Surrogate-model predictions

ML-estimated HSE06 gives the chlorine–sulfur complex (ClSi–SC) in 4H-SiC a binding energy of the complex for Fermi energy at mid-gap (positive means attraction) of 1.05 eV.
ML-estimated HSE06 gives I on O's site next to In on Ga's site in beta-Ga2O3 (C2/m) a binding energy of the complex for I_O^• + In_Ga^× -> (I_O–In_Ga)^• (positive means attraction) of -0.07 eV.
surrogate HSE06 predicts that Zn on Zr's site next to interstitial Mn in ZrSiO4 (I41/amd) has a binding energy of the complex for Zn_Zr′′ + Mn_i^× -> (Zn_Zr–Mn_i)′′ (positive means attraction) of 0.61 eV.
surrogate HSE06 predicts that the chlorine–sulfur complex (ClN–SN) in w-AlN has a binding energy of the complex for Cl_N^× + S_N^× -> (Cl_N–S_N)^× (positive means attraction) of 0.24 eV.
surrogate HSE06 gives the fluorine–gallium complex (F_i–Ga_i) in wurtzite GaN a binding energy of the complex for F_i′ + Ga_i^• -> (F_i–Ga_i)^× (positive means attraction) of 1.11 eV.
ML-predicted HSE06 predicts that the calcium–fluorine complex (Ca_In–F_i) in c-In2O3 has a binding energy of the complex for Ca_In′ + F_i^× -> (Ca_In–F_i)′ (positive means attraction) of 0.55 eV.
ML-estimated HSE06 gives the carbon–strontium complex (CO–SrAl) in α-Al2O3 a binding energy of the complex for C_O^•• + Sr_Al′ -> (C_O–Sr_Al)^• (positive means attraction) of 2.71 eV.
ML-HSE06 predicts that the nitrogen–nitrogen complex (NO–NO) in cassiterite (SnO2) has a binding energy of the complex for Fermi energy at the conduction band edge (positive means attraction) of -0.16 eV.
ML-predicted HSE06 gives the tellurium–zinc complex (TeGe–ZnGe) in diamond-cubic Ge a binding energy of the complex for neutral defects (positive means attraction) of 2.95 eV.
ML-estimated HSE06 predicts that the carbon–yttrium complex (CN–YSi) in beta-Si3N4 has a binding energy of the complex for C_N^• + Y_Si′ -> (C_N–Y_Si)^× (positive means attraction) of 0.92 eV.
ML-estimated HSE06 predicts that the lanthanum–iron complex (La_Ge–Fe_i) in α-quartz GeO2 (P3121) has a binding energy of the complex for La_Ge^× + Fe_i^•• -> (La_Ge–Fe_i)^•• (positive means attraction) of 1.07 eV.
ML-HSE06 gives the gallium–tin complex (GaP–SnIn) in zinc-blende InP (F-43m) a binding energy of the complex for Ga_P′′ + Sn_In^• -> (Ga_P–Sn_In)′ (positive means attraction) of 1 eV.